To the reader: each result here is what a machine-learned model estimates the named functional would give, not a calculation or measurement. Some random noise has been added.

The segregation energy that ML-estimated DFT-r2SCAN assigns to the Sn_Si substitutional defect at an interface site in the Sc (hcp)/SiGe(100) stack (remark: an idealized interface) is about -0.2 eV.
The total association energy (energy released when the vacancy and all dopants come together, all species neutral) obtained with ML-estimated DFT-HSE06 for a cluster of one Mg and three B substituted next to a vacancy in Ge is about 1.1 eV.
For an interstitial silver atom adjacent to an interstitial gold atom (Agᵢ–Auᵢ) in tungstenite (tungsten disulphide) (P6₃/mmc), the binding energy of the complex (neutral defects, isolated defects minus complex) expected from ML-estimated DFT-HSE06 is 0.92 eV.
Question: For Pb(001) on TaN-terminated ε-TaN-type TaN(112̄1) with 13.3 chlorine atoms per square nanometre between them (remark: this method has passed no lab check, and failed one on pairs that react), what is the relaxed separation energy per unit area in ML-estimated r2SCAN+rVV10? Answer: 1.76 J m⁻².
Based on ML-estimated DFT-HSE06, the E_bind (energy released on pairing) for neutral defects for oxygen-site hydrogen neighboring an aluminum interstitial defect in tetragonal SnO is estimated at 0.2 eV.
Modelling Mo(110)/BaO-terminated BaTiO₃(001) with sulfur at 12.6 atoms per nm² between film and substrate (remark: not checked against measurements) with ML-estimated DFT-r2SCAN, one finds that the relaxed film-substrate work of separation is 0.40 J m⁻².
Based on ML-estimated DFT-HSE06, the pair stabilization energy (energy saved by combining two neutral defects into a neutral complex) for a pair of adjacent defects in single-layer WS₂ comprising the nitrogen adatom and the phosphorus-on-S substitution is estimated at 0.9 eV.
The ML-estimated DFT-HSE06 result for the binding energy Eb (neutral pair from neutral constituents, energy released on pairing) of the Nb interstitial adjacent to the Na interstitial in zinc-blende ZnTe is about 1.2 eV.
With ML-estimated DFT-r2SCAN, the work of separation (relaxed separated slabs minus the joined interface, per unit area, with the impurity on its preferred side) for the interface between Ru(0001) and MoO₂(100) containing a sheet density of 1.1e15 carbon atoms per cm² (remark: not checked against measurements) is 0.9 J m⁻².
For a vacancy with four Bi on neighbouring lattice sites in Ge with interstitial fluorine attached, the ML-estimated DFT-HSE06 capture energy (drop in energy on adding one neutral interstitial to the neutral cluster) is 0.7 eV.
Q: What is the ML-estimated DFT-HSE06 binding energy (neutral pair from neutral constituents, energy cost of separating the pair) for the complex formed by a Li atom occupying a B lattice site and a S atom occupying an As lattice site (LiB–SAs) in cubic BAs? A: 3.0 eV.
For interstitial C next to interstitial H in 2H-MoS2 (P63/mmc), ML-estimated DFT-HSE06 gives the binding energy of the complex for neutral pair from neutral constituents (isolated defects minus complex) as about 1.0 eV.
The ML-estimated r2SCAN+rVV10 number for the interfacial work of separation of a layer of Al(111) on a substrate of TaB(101) with 0.82 ML of oxygen sandwiched between them (remark: this method has passed no lab check, and failed one on pairs that react) is about 0.9 J m⁻².
For one sulfur atom in place of a host Si atom at an interface site in the NbGe₂/Si(100) stack (remark: an idealized interface), the minimum segregation energy (interface minus semiconductor interior, at the most favourable site) expected from ML-estimated DFT-r2SCAN is -2.6 eV.
Q: What is the ML-estimated DFT-r2SCAN interfacial segregation energy (energy at the preferred interface site, taking the semiconductor interior as zero) for the Cr_i defect in the interfacial region of Y/Si(110) (remark: an idealized interface)? A: -2.35 eV.
The entry for the defect in α-Ge made by adding the platinum interstitial to the dopant-decorated vacancy SV records the ML-estimated DFT-HSE06 attachment energy (one extra neutral interstitial joining a neutral cluster, positive if bound) as 3.5 eV.
The ML-estimated DFT-r2SCAN best-site segregation energy (interface minus semiconductor interior) for nitrogen occupying one Si site at the interface of Si(100) with an overlayer of ErAs (remark: an idealized interface) is -2.3 eV.
ML-estimated DFT-r2SCAN | the Pd_i defect at the interface between MoNi₄ and Si(111) (remark: an idealized interface) | interface segregation energy | -1.1 eV
